| Formula | Symmetry | Theory | Remark | Result |
|---|---|---|---|---|
| Pd(100)/InSe monolayer junction | - | ML-r2SCAN+rVV10 with HSE06 band edges | this method failed a lab check | electron barrier 0.65 eV |
| tetragonal GaPd₇Te₂ | I4/mmm, #139 | ML-r²SCAN | - | bulk modulus 131 GPa |